Machine-learning estimates, not calculations

{"compound": "yttrium trifluoride", "space_group": "Pnma", "system": "interstitial Pt (Pt_i) diffusion, orthorhombic, +2 charge state", "method": "ML-estimated r²SCAN", "migration barrier [eV]": 1.98}
{"compound": "carborundum", "space_group": "P63mc", "system": "vacancy-mediated vanadium diffusion on the Si sublattice, 4H, +2 charge state", "method": "ML-r²SCAN", "migration barrier [eV]": 5.4}
{"compound": "MgO", "space_group": "Fm-3m", "system": "Re migration by the vacancy mechanism, rock-salt, on Mg's site, paired with a vacancy of Mg, charge +3", "method": "estimated r²SCAN", "migration barrier [eV]": 3.52}
{"compound": "beta-gallia", "system": "Cl–Li defect pair (Cl_O–Li_Ga)", "method": "surrogate HSE06", "remark": "shallow levels aren't counted", "(0/1−) acceptor level below the conduction band [eV]": 2.85}
{"compound": "α-quartz GeO2", "space_group": "P3121", "system": "C on O's site next to Y on Ge's site", "method": "estimated HSE06", "binding energy Eb for C_O²⁻ + Y_Ge¹⁻ -> (C_O–Y_Ge)³⁻ (positive = bound) [eV]": -1.36}
{"compound": "calcium difluoride", "space_group": "Fm-3m", "system": "interstitial Br (Br_i) diffusion, fluorite-type, -1 charge state", "method": "surrogate r²SCAN", "migration barrier [eV]": 0.91}
{"compound": "baddeleyite-type hafnium dioxide", "system": "Ni–Y defect pair (Ni_Hf–Y_Hf)", "method": "surrogate HSE06", "remark": "shallow levels aren't counted", "(2+/1+) double donor level above the valence band [eV]": 0.08}
{"compound": "beta-trisilicon tetranitride", "system": "Sr–O defect pair (Sr_Si–O_i)", "method": "ML-HSE06", "binding energy Eb for Sr_Si²⁻ + O_i⁰ -> (Sr_Si–O_i)²⁻ (positive = bound) [eV]": 1.3}
{"compound": "zinc-blende SiGe", "system": "F–Sb defect pair (F_Ge–Sb_Si), atomically ordered alloy", "method": "ML-estimated HSE06", "binding energy Eb for F_Ge⁰ + Sb_Si¹⁺ -> (F_Ge–Sb_Si)¹⁺ (positive = bound) [eV]": 1.3}
{"compound": "gallium(III) phosphide", "space_group": "F-43m", "system": "interstitial Zr (Zr_i) diffusion, zinc-blende, +4 charge state", "method": "surrogate r²SCAN", "migration barrier [eV]": 2.17}
{"compound": "w-aluminium nitride", "system": "As–Ga defect pair (As_N–Ga_Al)", "method": "ML-predicted HSE06", "remark": "shallow levels aren't counted", "(1+/0) donor level above the valence band [eV]": 1.3}
{"compound": "hafnium zirconate", "space_group": "Pc", "system": "Ga–Sc defect pair (Ga_Zr–Sc_Hf), atomically ordered alloy", "method": "ML-estimated HSE06", "binding energy Eb for Ga_Zr¹⁺ + Sc_Hf⁰ -> (Ga_Zr–Sc_Hf)¹⁺ (positive = bound) [eV]": 0.83}
{"compound": "zinc-blende indium(III) phosphide", "system": "vacancy–N defect pair (V_In–N_i)", "method": "ML-HSE06", "remark": "shallow levels aren't counted", "(0/1−) acceptor level above the valence band [eV]": 0.69}
{"compound": "baddeleyite (zirconium oxide)", "system": "Cl–Nb defect pair (Cl_O–Nb_Zr)", "method": "ML-predicted HSE06", "remark": "shallow levels aren't counted", "(2+/1+) double donor level above the valence band [eV]": 3.41}
{"compound": "germanium-I", "system": "N–Cl defect pair (N_Ge–Cl_i)", "method": "estimated HSE06", "binding energy Eb for EF at midgap (positive = bound) [eV]": 1.91}
{"compound": "c-elemental silicon", "system": "Si interstitial paired with vanadium at an interstitial site", "method": "estimated HSE06", "binding energy Eb for Si_i⁰ + vanadium_i¹⁺ -> (Si_i–vanadium_i)¹⁺ (positive = bound) [eV]": 2.25}
{"compound": "c-indium sesquioxide", "system": "Li–F defect pair (Li_In–F_i)", "method": "estimated HSE06", "binding energy Eb for Fermi level at the host's own trapped hole's level (positive = bound) [eV]": 1.05}
{"compound": "theta-aluminium oxide", "system": "Mn–N defect pair (Mn_Al–N_i)", "method": "ML-HSE06", "remark": "shallow levels aren't counted", "(2+/1+) double donor level above the valence band [eV]": 0.83}
{"compound": "wurtzite beryllia", "space_group": "P63mc", "system": "B–Sb defect pair (B_Be–Sb_Be)", "method": "ML-estimated HSE06", "binding energy Eb for B_Be¹⁻ + Sb_Be¹⁻ -> (B_Be–Sb_Be)²⁻ (positive = bound) [eV]": 1.48}
{"compound": "cuprite dicopper oxide", "system": "vacancy–Co defect pair (V_O–Co_i)", "method": "estimated HSE06", "remark": "shallow levels aren't counted", "(2+/1+) double donor level above the valence band [eV]": 0.59}
{"compound": "C-type yttrium(III) oxide", "system": "Li–Ta defect pair (Li_Y–Ta_Y)", "method": "ML-predicted HSE06", "binding energy Eb for Li_Y²⁻ + Ta_Y¹⁺ -> (Li_Y–Ta_Y)¹⁻ (positive = bound) [eV]": 0.81}
{"compound": "zircon-type hafnium orthosilicate", "system": "Ga–La defect pair (Ga_Hf–La_Si)", "method": "ML-HSE06", "remark": "shallow levels aren't counted", "(1+/0) donor level above the valence band [eV]": 0.68}
{"compound": "Sc2O3", "space_group": "Ia-3", "system": "F migration by the vacancy mechanism, bixbyite, on O's site, paired with a vacancy of O, charge +3", "method": "ML-estimated HSE06", "migration barrier [eV]": 0.99}
{"compound": "rutile stannic oxide", "space_group": "P42/mnm", "system": "Ca–Li defect pair (Ca_Sn–Li_i)", "method": "ML-HSE06", "remark": "shallow levels aren't counted", "(1+/0) donor level above the valence band [eV]": 0.56}
{"compound": "low quartz (silicon dioxide)", "system": "C–Cu defect pair (C_Si–Cu_Si)", "method": "ML-predicted HSE06", "remark": "shallow levels aren't counted", "(2−/3−) triple acceptor level below the conduction band [eV]": 2.67}
{"compound": "rutile titania", "space_group": "P42/mnm", "system": "N–S defect pair (N_O–S_O)", "method": "ML-estimated HSE06", "remark": "shallow levels aren't counted", "(1+/1−) transition level above the valence band [eV]": 1.97}
{"compound": "wurtzite zinc(II) oxide", "system": "Ta–H defect pair (Ta_Zn–H_i)", "method": "ML-predicted HSE06", "binding energy Eb for Ta_Zn³⁺ + H_i¹⁺ -> (Ta_Zn–H_i)⁴⁺ (positive = bound) [eV]": -1.25}
{"compound": "B3 aluminium arsenide", "system": "N–H defect pair (N_As–H_i)", "method": "surrogate HSE06", "remark": "shallow levels aren't counted", "(1+/1−) transition level above the valence band [eV]": 1.15}
{"compound": "alpha-stannous oxide", "system": "Al–Cl defect pair (Al_Sn–Cl_i)", "method": "ML-estimated HSE06", "binding energy Eb for Al_Sn⁰ + Cl_i¹⁺ -> (Al_Sn–Cl_i)¹⁺ (positive = bound) [eV]": 0.66}
{"compound": "ZnS", "space_group": "F-43m", "system": "Te migration by the vacancy mechanism, zinc-blende, on S's site, paired with a vacancy of S, charge -2", "method": "ML-predicted r²SCAN", "migration barrier [eV]": 3.11}
{"compound": "2H-molybdenum(IV) sulfide", "system": "N–Zr defect pair (N_S–Zr_Mo)", "method": "ML-estimated HSE06", "remark": "shallow levels aren't counted", "(2−/3−) triple acceptor level below the conduction band [eV]": 0.17}
{"compound": "WSe2", "space_group": "P63/mmc", "system": "Cu migration by the interstitial mechanism, bulk 2H, charge +2", "method": "ML-predicted r²SCAN", "migration barrier [eV]": 0.67}